## Cu3Sc3Sb4 (I-43d, No. 220), Sb vacancy defect, in the growth regime where the defect forms most readily
ML-r²SCAN+rVV10 with HSE06 band edges results
remark: further charges may be stable
defect formation energy E^f for a mid-gap Fermi level: 2.6 eV

## GeSe2 (P21/c, No. 14), Ge antisite on the Se site, in the growth regime where the defect forms most readily
ML-r²SCAN+rVV10 with HSE06 band edges results
remark: further charges may be stable
defect formation energy E^f for a mid-gap Fermi level: 1.3 eV

## InAuZr (F-43m, No. 216), interstitial H, in the growth regime where the defect forms most readily
ML-r²SCAN with HSE06 band edges results
remark: further charges may be stable
defect formation energy E^f for a mid-gap Fermi level: 1.1 eV

## AlZrTaO6 (P42nm), N on O's site, in the growth that favours it most
ML-r²SCAN with HSE06 band edges results
remark: further charges may be stable
defect formation energy E^f for a mid-gap Fermi level: 1.7 eV